GaAs/SiGe (Ge content 28.125%) heterojunction on GaAs(110) by ML-HSE06 with spin–orbit coupling (remark: this method failed a lab check) -> Ec(Si0.71875Ge0.28125) - Ec(GaAs) -0.3 eV
InP/AlSb on MgS0.0625Te0.9375(001) by ML-HSE06 with spin–orbit coupling (remark: this method failed a lab check) -> Ec(AlSb) - Ec(InP) 1.1 eV
SiGe (Ge content 15.625%)/SiGe (Ge content 3.125%) heterojunction on Si0.375Ge0.625(001) by ML-HSE06 with spin–orbit coupling (remark: this method failed a lab check) -> Ec(Si0.96875Ge0.03125) - Ec(Si0.84375Ge0.15625) -0.1 eV
In0.8125Ga0.1875As0.9375P0.0625/Al0.5Ga0.5As0.5625Sb0.4375 heterojunction on InP(001) by ML-HSE06 with spin–orbit coupling (remark: this method failed a lab check) -> Ec(Al0.5Ga0.5As0.5625Sb0.4375) - Ec(In0.8125Ga0.1875As0.9375P0.0625) 1.0 eV
InAlP (In content 6.25%)/AlGaP (Al content 81.25%) heterojunction on GaAs0.375Sb0.625(001) by ML-HSE06 with spin–orbit coupling (remark: this method failed a lab check) -> Ec(Al0.8125Ga0.1875P) - Ec(In0.0625Al0.9375P) 0.0 eV
ZnTe/InAsP (P content 37.5%) heterojunction on Zn0.125Cd0.875Se(001) by ML-HSE06 with spin–orbit coupling (remark: this method failed a lab check) -> Ec(InAs0.625P0.375) - Ec(ZnTe) -1.4 eV
Hg0.3125Mg0.6875S0.5625Te0.4375/AlGaP (Al content 93.75%) heterojunction on In0.1875Ga0.8125As(110) by ML-HSE06 with spin–orbit coupling (remark: this method failed a lab check) -> Ec(Al0.9375Ga0.0625P) - Ec(Hg0.3125Mg0.6875S0.5625Te0.4375) 0.2 eV
In0.4375Al0.5625As/Si0.0625Ge0.84375Sn0.09375 on Ge(110) by ML-HSE06 with spin–orbit coupling (remark: this method failed a lab check) -> Ec(Si0.0625Ge0.84375Sn0.09375) - Ec(In0.4375Al0.5625As) -0.2 eV
MgS0.9375Se0.0625/In0.375Ga0.625As on GaAs(001) by ML-HSE06 with spin–orbit coupling (remark: this method failed a lab check) -> Ec(In0.375Ga0.625As) - Ec(MgS0.9375Se0.0625) -0.9 eV
ZnSSe (Se content 68.75%)/GaSb heterojunction on GaAs(001) by ML-HSE06 with spin–orbit coupling (remark: this method failed a lab check) -> Ec(GaSb) - Ec(ZnS0.3125Se0.6875) 0.0 eV
HgMgS (Hg content 50%)/SiGe (Ge content 46.875%) heterojunction on Si0.75Ge0.25(001) by ML-HSE06 with spin–orbit coupling (remark: this method failed a lab check) -> Ec(Si0.53125Ge0.46875) - Ec(Hg0.5Mg0.5S) 0.5 eV
AlGaSb (Al content 37.5%)/GaSb heterojunction on InP(001) by ML-HSE06 with spin–orbit coupling (remark: this method failed a lab check) -> Ec(GaSb) - Ec(Al0.375Ga0.625Sb) 0.0 eV
SiGe (Ge content 90.625%)/AlAs heterojunction on GaP(001) by ML-HSE06 with spin–orbit coupling (remark: this method failed a lab check) -> Ec(AlAs) - Ec(Si0.09375Ge0.90625) -0.3 eV
SiGe (Ge content 96.875%)/GeSn (Sn content 6.25%) heterojunction on Si0.25Ge0.75(001) by ML-HSE06 with spin–orbit coupling (remark: this method failed a lab check) -> Ec(Ge0.9375Sn0.0625) - Ec(Si0.03125Ge0.96875) -0.1 eV
Al0.6875Ga0.3125As0.75P0.25/InGaAs (In content 12.5%) heterojunction on InP(001) by ML-HSE06 with spin–orbit coupling (remark: this method failed a lab check) -> Ec(In0.125Ga0.875As) - Ec(Al0.6875Ga0.3125As0.75P0.25) -0.5 eV
InGaAs (In content 37.5%)/Ge heterojunction on InP(001) by ML-HSE06 with spin–orbit coupling (remark: this method failed a lab check) -> Ec(Ge) - Ec(In0.375Ga0.625As) 0.1 eV
Ge/HgZnS (Hg content 43.75%) heterojunction on Si0.25Ge0.75(001) by ML-HSE06 with spin–orbit coupling (remark: this method failed a lab check) -> Ec(Hg0.4375Zn0.5625S) - Ec(Ge) -0.6 eV
In0.1875Al0.0625Ga0.75As/Al0.8125Ga0.1875As0.5625P0.4375 heterojunction on GaAs(001) by ML-HSE06 with spin–orbit coupling (remark: this method failed a lab check) -> Ec(Al0.8125Ga0.1875As0.5625P0.4375) - Ec(In0.1875Al0.0625Ga0.75As) 0.1 eV
In0.8125Al0.1875As0.5P0.5/ZnCdSe (Zn content 50%) heterojunction on InP(001) by ML-HSE06 with spin–orbit coupling (remark: this method failed a lab check) -> Ec(Zn0.5Cd0.5Se) - Ec(In0.8125Al0.1875As0.5P0.5) -0.1 eV
Cd0.125Mg0.875S/In0.6875Ga0.3125As0.1875P0.8125 on Ge(001) by ML-HSE06 with spin–orbit coupling (remark: this method failed a lab check) -> Ec(In0.6875Ga0.3125As0.1875P0.8125) - Ec(Cd0.125Mg0.875S) -0.5 eV
Al0.25Ga0.75As0.4375P0.5625/Al0.8125Ga0.1875P on AlP0.8125Sb0.1875(001) by ML-HSE06 with spin–orbit coupling (remark: this method failed a lab check) -> Ec(Al0.8125Ga0.1875P) - Ec(Al0.25Ga0.75As0.4375P0.5625) -0.5 eV
Hg0.6875Cd0.3125Te/Zn0.375Cd0.5625Mg0.0625Te on CdTe(001) by ML-HSE06 with spin–orbit coupling (remark: this method failed a lab check) -> Ec(Zn0.375Cd0.5625Mg0.0625Te) - Ec(Hg0.6875Cd0.3125Te) 1.0 eV
Si0.9375Ge0.0625/Si0.875Sn0.125 on Si0.5Ge0.5(110) by ML-HSE06 with spin–orbit coupling (remark: this method failed a lab check) -> Ec(Si0.875Sn0.125) - Ec(Si0.9375Ge0.0625) 0.0 eV
GaP/In0.25Al0.75As0.9375P0.0625 on In0.125Al0.875P(001) by ML-HSE06 with spin–orbit coupling (remark: this method failed a lab check) -> Ec(In0.25Al0.75As0.9375P0.0625) - Ec(GaP) -0.3 eV